Predictions of a model fitted to DFT for known or invented materials

Calculations on Ti_Ge in chalcopyrite MgGeAs₂ with ML-r2SCAN, against HSE06's band edges yield a distance of the deepest charge transition level from the closer band edge of 0.345 eV.
Calculations on LuIO5 (space group C2/c) with ML-r2SCAN + spin-orbit coupling yield a SOC-corrected r2SCAN band gap of 1.89 eV.
Calculations on Sr2Cd(OH)6 (space group P-421m) with ML-r2SCAN+rVV10 yield a m* of holes parallel to the (001) plane of 3.9 m_e.
With ML-r2SCAN+rVV10, we obtain for Mg₃O₂(SO₄) (space group #152) an electron effective mass in the ab plane of 0.53 m_e.
Calculations on PtIr4 (space group P4/nbm) with ML-r2SCAN+rVV10 yield a C44 of 201.9 GPa.
With ML-r²SCAN, we obtain for NaMgScF₆ (space group #163) a birefringence of 0.052.
Calculations on CaAg3Al2 (space group P6/mmm) with ML-r²SCAN yield a C13 of 53 GPa.
With ML-r2SCAN+rVV10, we obtain for InMo₃Re₃Se₈ (space group #146) a Young's modulus E of 81 GPa.
With ML-r2SCAN+rVV10, we obtain for Y5As4Se (space group Immm) a reflectivity at 550 nm of 34.0 %.
Calculations on In₈Cu₃Bi₂S₄O₁₂ (space group #119) with ML-r²SCAN yield a visible light transmittance of a 10 nm film of 78.2 %.
With ML-r²SCAN, we obtain for SrAg(SO₄)₂ (space group #2) (for T = 300 K) a lattice thermal conductivity at a crystallite size of 100 nm of 1.19 W/m-K.
Calculations on Sn₂TeS (space group #31) (for T = 300 K) with ML-r2SCAN+rVV10 yield a τ_median of heat-conducting phonons of 6.0 ps.
With ML-r²SCAN, we obtain for Ca₆IrRh₂ (space group #12) an ε2 at 1.25 eV excluding the intraband (Drude) term of 22.0.
Calculations on Be₄TeO₇ (space group #216) with ML-r²SCAN yield an infrared intensity IIR of the strongest IR-active phonon of 4371 km/mol.
Calculations on RhSbTe (space group P213) with ML-r²SCAN yield a ZPE of 29.1 meV per atom.
Calculations on K₄CaCl₆ (space group #167) with ML-r2SCAN+rVV10 shifted to the HSE06 gap yield a zero-frequency electronic birefringence Δn(0) of 0.0043.